Approximate values from a learned model for real and hypothetical materials:

Crystal  Symmetry  Theory  Result
YLa2Ni9  #166  ML-r2SCAN meta-GGA  plasma frequency 2.5 eV
Sr4ScO5  #119  ML-r2SCAN meta-GGA  plasma frequency 2.0 eV
Sc5Ga3Cu  #193  ML-r2SCAN meta-GGA  plasma frequency 2.0 eV
Sr3Au3V2  #82  ML-r2SCAN meta-GGA  plasma frequency 1.6 eV
IrMo15  #65  ML-r2SCAN meta-GGA  plasma frequency 6.5 eV
SrBi2Pt3  #123  ML-r2SCAN meta-GGA  plasma frequency 4.7 eV
SrCr2Sb2  #11  ML-r2SCAN meta-GGA  plasma frequency 2.4 eV
Mg2Sc6In7Ga4  P2/c  ML-r2SCAN meta-GGA  plasma frequency 2.9 eV
Pd8Pt2Cu  #12  ML-r2SCAN meta-GGA  plasma frequency 4.3 eV
Zr4Ga4Sn3  Immm  ML-r2SCAN meta-GGA  plasma frequency 3.2 eV
PtSrSb  #216  ML-r2SCAN meta-GGA  plasma frequency 4.6 eV
NbCo2Se5  #194  ML-r2SCAN meta-GGA  plasma frequency 1.8 eV
Nd2CuRhO6  P21/c  ML-r2SCAN meta-GGA  plasma frequency 0.9 eV
Ti2N2S  #194  ML-r2SCAN meta-GGA  plasma energy in r2SCAN 1.1 eV
Ca3Be3In8Pt6Se13  #10  ML-r²SCAN+rVV10  plasma frequency 1.7 eV
Sn2Cu3Zn4Al  Pm  ML-r2SCAN meta-GGA  plasma frequency 6.4 eV
Zr3Pt4Sb  #5  ML-r2SCAN meta-GGA  plasma frequency 2.3 eV
Al18Co15Cu3Os  #15  ML-r2SCAN meta-GGA  plasma frequency 3.0 eV
Mg3Pt2Ag  Cmmm  ML-r2SCAN meta-GGA  plasma frequency 6.8 eV
CrFe2AlB4  #47  ML-r2SCAN meta-GGA  plasma frequency 2.3 eV
BaMg9ZnPd8  #14  ML-r2SCAN meta-GGA  plasma frequency 4.1 eV
SrAs3P3Ru10  #71  ML-r2SCAN meta-GGA  plasma frequency 3.1 eV
BaMg2Ge  #129  ML-r2SCAN meta-GGA  plasma frequency 2.5 eV
BaRhNb2N4  #2  ML-r2SCAN meta-GGA  plasma frequency 2.0 eV